Compound; Symmetry; Functional; Remark; Result
InSiS3; Ibam; ML-hybrid DFT (HSE06); -; ε∞ 5.9
RbPtIrO6; P312; ML-DFT (r2SCAN); without LO-TO splitting; highest phonon wavenumber at q = 0 (without LO–TO splitting) 677 cm-1